Machine-learning estimates, not calculations

With estimated r2SCAN+rVV10, we obtain for YNi2(111) [Fd-3m] on top of SrS(100) [Fm-3m] (remark: this method failed a lab check: work of separation) an ideal work of separation of 1.26 J/m^2. With estimated r2SCAN+rVV10, we obtain for La2BiO2(101) [I4/mmm] on top of Ti2GaC(0001) [P6_3/mmc] an ideal work of separation of 2.77 J/m^2. Calculations on HoHg(110) [Pm-3m] on top of Ba2OTe(001) [P4/nmm] with estimated r2SCAN+rVV10 (remark: this method failed a lab check: work of separation) yield an ideal work of separation of 0.78 J/m^2. With estimated r2SCAN+rVV10, we obtain for Co2MnSi(110) [Fm-3m] on top of ZrRh3(110) [Pm-3m] an ideal work of separation of 4.48 J/m^2. With estimated r2SCAN+rVV10, we obtain for Al3Sc(111) on O-ended PtCoO2(0001) (delafossite structure) (remark: this method has passed no lab check, and failed one on pairs that react) an ideal work of separation of 4.34 J/m^2. Calculations on Mo2N(001) [I4_1/amd] on top of ThOTe(001) [P4/nmm] with estimated r2SCAN+rVV10 (remark: this method failed a lab check: work of separation) yield an ideal work of separation of 1.09 J/m^2. Calculations on Zn(0001) [P6_3/mmc] on top of MoP2(010) [Cmc2_1] with estimated r2SCAN+rVV10 yield an ideal work of separation of 1.03 J/m^2. With estimated r2SCAN+rVV10, we obtain for Pnma NdRhO3(100) on P21/c LaTaO4(001) an ideal work of separation of 1.93 J/m^2.